Note: every value here is a machine-learned estimate of the named method's result; none was calculated or measured. Some random noise has been added.

Entry for the Ag(111)/LaInO3(010) (orthorhombic perovskite structure) stack with N at 7.9 atoms per nm² between the layers (remark: not checked against measurements): ML-r2SCAN relaxed work of separation = 0.3 J/m2.
The work of separation for a film of CoAl(110) on Hf-ended HfB2(0001) (aluminium diboride structure) with 3.5e14 F atoms per square centimetre at the interface (remark: this method has passed no lab check, and failed one on pairs that react), according to ML-r2SCAN+rVV10, is about 2.1 J/m².
Applied to the RuAl(110)/polar orthorhombic hafnia-type HfO2(210) interface with 3.5 atoms/nm² of N (remark: this method failed a lab check: a work of adhesion's change between two substrates), ML-r2SCAN+rVV10 gives the interfacial work of separation as 1.62 J/m².
The ML-r2SCAN+rVV10 value of the relaxed separation work (lower of the values for leaving the impurity on the film or on the substrate) for the CoAl(110)/WSi-ended W5Si3(110) (W5Si3 structure) interface with F at a dose of 1.3e15 cm^-2 (remark: this method has passed no lab check, and failed one on pairs that react) is 1.0 J/m².
Q: What is the ML-r2SCAN+rVV10 relaxed separation work (lower of the values for leaving the impurity on the film or on the substrate) for Cu(111) in contact with B-ended CuAl2-type Mo2B(001) across an interface containing 12.3 Cl atoms per square nanometre (remark: this method has passed no lab check, and failed one on pairs that react)? A: 1.7 J/m².
If ML-r2SCAN is used for a layer of Cu(001) on a substrate of FeSi-type CoSi(110) with 5.5e14 atoms/cm² of Si sandwiched between them (remark: not checked against measurements), the resulting interfacial work of separation (both surfaces relaxed, impurity retained by the one that binds it more strongly) is 2.7 J/m2.
This section concerns an overlayer of Ta(110) on FeB-type TiB(101) with 4.3 Cl atoms per square nanometre at the buried interface (remark: this method has passed no lab check, and failed one on pairs that react), whose relaxed film-substrate work of separation in ML-r2SCAN+rVV10 is 3.2 J/m².
The ML-r2SCAN data give the relaxed separation work (lower of the values for leaving the impurity on the film or on the substrate) for B-ended W2B(001) (CuAl2 structure) coated with Ag(111), with N at 4.3 atoms per nm² at the boundary (remark: not checked against measurements) as 1.3 J/m2.
Method: ML-r2SCAN; property: work of separation (relaxed, with the impurity staying on whichever surface gives the lower energy); structure: an interface holding Zr at an areal density of 4.3 nm^-2 between Ni(111) and Ta-ended TaN(0001) (ε-TaN structure) (remark: not checked against measurements); value: about 5.5 J/m2.
For LiF(001) (rock salt structure) covered first with 1.3e15 atoms/cm² of Cl and then with Ru(0001) (remark: not checked against measurements), the relaxed separation energy per unit area expected from ML-r2SCAN is about 0.0 J/m².
When the Pd(001)/wurtzite-type ZnO(10-10) junction incorporating a sheet density of 1.2e15 N atoms per cm² (remark: this method failed a lab check: a work of adhesion's change between two substrates) is treated with ML-r2SCAN+rVV10, the work of adhesion (energy per area to part the interface into relaxed surfaces, leaving the impurity where the energy is lower) is 0.42 J/m².
System: a film of RuAl(110) on rock salt-type NaCl(110) with F at a coverage of 1/2 ML at the interface (remark: this method failed a lab check: a work of adhesion's change between two substrates); functional: ML-r2SCAN+rVV10; film-substrate work of separation (including relaxation, with the impurity remaining on the surface where it is more stable): 0.4 J/m².
